A fitted model's guesses for materials that may not exist

At the ML-DFT-r2SCAN level, the (Ni_Pb + Pb_Ni) defect complex in Ni<sub>6</sub>Pb<sub>5</sub> [C2/m] (charge: 0) shows a formation energy of a pair of neighbouring anti-site defects of 1.81 eV.
At the ML-DFT-r2SCAN level, the (O_Zn + Zn_O) defect complex in LaZnO<sub>2</sub> [P4/nmm] (charge: 0) shows a formation energy of a pair of neighbouring anti-site defects of 2.57 eV.
At the ML-DFT-r2SCAN level, the (Al_Cu + Cu_Al) defect complex in CuAl [P4/mmm] (charge: 0) shows a formation energy of a pair of neighbouring anti-site defects of 0.88 eV.
According to ML-DFT-r2SCAN, the (Ag_Zn + Zn_Ag) defect complex in CaZn<sub>2</sub>Ag<sub>10</sub> [Fmmm] (charge: 0) has a formation energy of a pair of neighbouring anti-site defects of -0.05 eV.
According to ML-DFT-r2SCAN, the (Ag_Hg + Hg_Ag) defect complex in Ag<sub>2</sub>HgGeS<sub>4</sub> [Pc] (charge: 0) has a formation energy of a pair of neighbouring anti-site defects of 0.21 eV.
According to ML-DFT-r2SCAN, the (Sn_Pd + Pd_Sn) defect complex in YPd<sub>5</sub>Sn [P4/mmm] (charge: 0) has a formation energy of a pair of neighbouring anti-site defects of 1.79 eV.
According to ML-DFT-r2SCAN, the (Mg_Ti + Ti_Mg) defect complex in Ti<sub>2</sub>Mg [P6<sub>3</sub>/mmc] (charge: 0) has a formation energy of a pair of neighbouring anti-site defects of 0.61 eV.
According to ML-r²SCAN+rVV10, Ge and In on each other's sites in AlInGeSe [I-42d] (charge: 0) has a formation energy of a pair of neighbouring anti-site defects of 1.25 eV.
According to ML-DFT-r2SCAN, the (Pt_Nb + Nb_Pt) defect complex in Pt<sub>2</sub>NbGa [Fm-3m] (charge: 0) has a formation energy of a pair of neighbouring anti-site defects of 0.77 eV.
According to ML-DFT-r2SCAN, the (Nb_Ca + Ca_Nb) defect complex in NbCa<sub>2</sub> [Immm] (charge: 0) has a formation energy of a pair of neighbouring anti-site defects of 1.78 eV.
At the ML-DFT-r2SCAN level, the interchange of one Al atom and one V atom in Al<sub>4</sub>V<sub>2</sub>GaSi [P-6] (charge: 0) shows a formation energy of a pair of neighbouring anti-site defects of 1.40 eV.
According to ML-DFT-r2SCAN, the (Ta_Sn + Sn_Ta) defect complex in thoreaulite (SnTa<sub>2</sub>O<sub>6</sub>) (charge: 0) has a formation energy of a pair of neighbouring anti-site defects of 4.55 eV.
At the ML-DFT-r2SCAN level, the (F_Ti + Ti_F) defect complex in TiF<sub>2</sub> [Cmmm] (charge: 0) shows a formation energy of a pair of neighbouring anti-site defects of 3.79 eV.
At the ML-DFT-r2SCAN level, the (Ru_Ti + Ti_Ru) defect complex in TiRuP [Pnma] (charge: 0) shows a formation energy of a pair of neighbouring anti-site defects of 1.94 eV.
At the ML-r²SCAN+rVV10 level, Bi and Sb on each other's sites in SbBi3S6 [P21/m] (charge: 0) shows a formation energy of a pair of neighbouring anti-site defects of -0.05 eV.
According to ML-DFT-r2SCAN, the (Rh_Y + Y_Rh) defect complex in YRh<sub>3</sub>B<sub>2</sub> [P6/mmm] (charge: 0) has a formation energy of a pair of neighbouring anti-site defects of 3.74 eV.